Q: What does ML-r2SCAN+rVV10 with HSE06 band edges give for R-3m RbSmSe2(10-14) covered by I4/mmm VNi3(112), coincidence cell 2 (remark: this method failed a lab check; 4f levels left out)?
A: The Schottky barrier to the conduction band is 0.6 eV.

Q: What does ML-DD-RSH-CAM give for a vacancy on the O sublattice (V_{O}) in ZrNbZn3W3O16 [P-1] (remark: further charges may be stable)?
A: The (+/0) thermodynamic transition level above the valence band edge is 1.5 eV.